Surrogate-model predictions

| Formula | Symmetry | Case | Theory | Remark | Result |
|---|---|---|---|---|---|
| alpha-Al$_2$O$_3$ | - | Li$_\text{Al}$–Se$_\text{O}$ | ML-estimated HSE06 hybrid DFT | shallow levels aren't counted | transition level above valence band (+4/+3) 0.7 eV |
| h-BN | P63/mmc | B on N's site next to La on B's site | estimated HSE06 hybrid DFT | - | binding energy (positive if they attract) (B_N(-2) + La_B(0) → B_N–La_B(-2)) 1.31 eV |